1. Al2SiTe (I-42d), (110) surface, from the bulk band edges: ML-r2SCAN+rVV10 ionization energy 5.15 eV
2. triclinic C15H15NO3S (P-1, triclinic): ML-r2SCAN+rVV10 hole mass 10.3 m_e